Q: What does ML-DFT (r2SCAN) give for Ca2HfO4 (space group P21/c)?
A: The formation energy from the elements is -3.5 eV atom⁻¹.

Q: What does ML-DFT (r2SCAN) give for the (010) surface of LiScGeO4 (space group Pnma)?
A: The ionisation energy is 6.9 eV.

Q: What does ML-r2SCAN+rVV10 give for monoclinic H₂₉C₁₉N₃O₆ (space group P2₁)?
A: The hole effective mass is 15 m_e.

Q: What does ML-r2SCAN+U and HSE06 give for monoclinic CdCeNa₂O₄ (space group P2/m)?
A: The static dielectric constant κ is 15.

Q: What does ML-r2SCAN with hybrid band edges give for a-Tb₀.₇La₀.₃O₁.₅/4H-SiC (remark: a learned potential made the glass; this method failed a lab check; 4f levels left out)?
A: The conduction band offset of Tb₀.₇La₀.₃O₁.₅ with respect to 4H-SiC is -0.2 eV.

Task: estimate the ML-r2SCAN+rVV10 result for K2BaSnTe4 (space group I-42m).
Answer: average lattice thermal conductivity κ_L at 300 K without isotope scattering (Boltzmann transport equation, r2SCAN) 0.7 W/m·K

Task: estimate the ML-r2SCAN+rVV10 result for rhombohedral CuAlO₂ (011̄2) grown on cubic PtAs₂ (110) (remark: this method failed a lab check).
Answer: work of interfacial separation 0.7 J m-2

Task: estimate the ML-DFT (r2SCAN) result for rhombohedral C₅N₃Y₈ (space group R3̄m).
Answer: bulk modulus K 143 GPa

Q: What does ML-DFT (r2SCAN) give for YZr4Te5 (space group C2/m)?
A: The shear modulus is 39 GPa.

Task: estimate the ML-r2SCAN+rVV10 result for orthorhombic LiC (101) grown on tetragonal SnO₂ (100), coincidence cell 2 (remark: this method failed a lab check).
Answer: work of interfacial separation 0.9 J m-2

Q: What does ML-r2SCAN+rVV10 give for orthorhombic CdHg₂S₃ (space group Imm2) (temperature: 300)?
A: The average lattice thermal conductivity κ_L at 300 K without isotope scattering (Boltzmann transport equation, r2SCAN) is 0.7 W/m·K.

Task: estimate the ML-DFT (r2SCAN) result for hexagonal H₃S₃Sb (space group P6₃/m).
Answer: hole effective mass 1.0 m_e

Q: What does ML-HSE06 on a learned potential's paths give for barium vacancy (Vac_Ba) diffusion in monoclinic ordered Ba₀.₅Sr₀.₅O₂ (space group C2/m) (ion charge: 1, path: the easiest)?
A: The diffusion energy barrier is 1.2 eV.

Task: estimate the ML-DFT (r2SCAN) result for La3YAgGe4PdAu4 (space group P-4m2).
Answer: predicted bandgap energy 0.0 eV

Task: estimate the ML-r2SCAN+U result for cubic La₄O₈Si (space group P2₁3).
Answer: formation energy from the elements -3.7 eV atom⁻¹

Task: estimate the ML-r2SCAN with HSE06 band edges result for YGa₂ on a GaN (101̄0) substrate (remark: this method failed a lab check).
Answer: Φ_Bn 0.9 eV

Task: estimate the ML-r2SCAN+rVV10 result for Sr5As4 (space group Cmce) (at 300 K).
Answer: isotope-pure lattice thermal conductivity (LTC) 1.6 W/m·K

Task: estimate the ML-hybrid DFT (HSE06) result for (SiO₂)₀.₆₇(MgO)₀.₃₃ glass (remark: a learned potential made the glass).
Answer: predicted E_g (with band tails) 5.5 eV

Q: What does ML-hybrid DFT (HSE06) give for tetragonal AlN₃ (space group I4/mcm)?
A: The predicted bandgap energy is 1.2 eV.

Q: What does ML-HSE06+SOC give for the InAlAs (In content 56.25%)/ZnMgTe (Zn content 37.5%) interface, coherently strained to (110)-oriented InAs (remark: this method failed a lab check)?
A: The conduction band offset of Zn₀.₃₇₅Mg₀.₆₂₅Te with respect to In₀.₅₆₂₅Al₀.₄₃₇₅As is 1.3 eV.

Q: What does ML-DFT (r2SCAN) give for tetragonal AsCK (space group P4₁)?
A: The shear modulus is 6 GPa.

Task: estimate the ML-DD-RSH-CAM result for lanthanum substituting for hafnium (La_Hf) in orthorhombic GeHfS₃ (space group Pnma) (remark: further charges may be stable).
Answer: transition level ε(+/0) measured from the VBM 0.1 eV

Task: estimate the ML model of the study of a defect (r2SCAN+rVV10, against HSE06's band edges) result for bromine substituting for selenium (Br_Se) in orthorhombic ordered CdSe₀.₇₅S₀.₂₅ (space group Pmn2₁) (remark: further charges may be stable).
Answer: formation energy of the defect with the Fermi level at mid-gap, under growth conditions that favour it -0.3 eV

Q: What does ML-HSE06+SOC give for Al0.5625Ga0.4375As0.125P0.875/GaP on Al0.6875Ga0.3125P(110) (remark: this method failed a lab check)?
A: The valence band offset of Al₀.₅₆₂₅Ga₀.₄₃₇₅As₀.₁₂₅P₀.₈₇₅ with respect to GaP is -0.2 eV.

Task: estimate the ML-r2SCAN+rVV10 result for Fd-3m LiGa(111) on C2/c Ta2O5(110) (remark: this method failed a lab check).
Answer: work of interfacial separation 1.4 J m-2

Task: estimate the ML-RPBE result for a (203̄) slab of monoclinic Cd₂In₂S₅ (space group C2).
Answer: OH adsorption energy (RPBE) 1.0 eV

Task: estimate the ML-hybrid DFT (HSE06) result for oxygen substituting for antimony (O_Sb) in half-Heusler RhSbZr (remark: further charges may be stable).
Answer: transition level ε(+/0) measured from the VBM 0.2 eV

Q: What does ML-r2SCAN+rVV10 give for monolayer MoSSe (S side down) on IrTe2?
A: The ideal work of separation (unrelaxed) is 0.3 J m-2.

Task: estimate the ML-r2SCAN+rVV10 result for a (201̄) slab of monoclinic CrNi₂S₄ (space group C2/m).
Answer: surface energy per unit area 0.6 J m-2

Task: estimate the ML-r2SCAN+U result for the La–K antisite pair in monoclinic FeKLaO₆W (space group P2₁) (charge: 0).
Answer: defect formation energy E_form of a closely spaced antisite pair 0.7 eV

Task: estimate the ML-r2SCAN+rVV10 with HSE06 band edges result for R-3c AlF3(10-11) on Pbca ZnAs(001).
Answer: valence band offset of AlF₃ with respect to ZnAs -6.9 eV

Task: estimate the ML-r2SCAN+rVV10 with HSE06 band edges result for the rhombohedral NaTmS₂ (0001)/rhombohedral Sb₂Te₃ (0001) interface (remark: 4f levels left out).
Answer: valence band offset of NaTmS₂ with respect to Sb₂Te₃ 0.2 eV